These calculated values have been blurred a little, so none is exact

Formula, System, Theory, Remark, Result
4H-SiC, complex of scandium substituting for silicon and a carbon atom at an interstitial site, approximate HSE06, Sc_Si–C_i(+3) can rearrange into a lower defect; Sc_Si–C_i(+3) may not be converged, complex binding energy for total charge +3 0.71 eV
β-Ga2O3, Al on Ga's site next to Li on Ga's site, approximate HSE06, -, binding energy for E_F pinned at mid-gap 0.05 eV
monoclinic HfO2, Y in place of one Hf atom beside Si on the Hf site, approximate HSE06, -, charge-conserving binding energy for Si_Hf(+1) + Y_Hf(-1) → Si_Hf–Y_Hf(0) 0.15 eV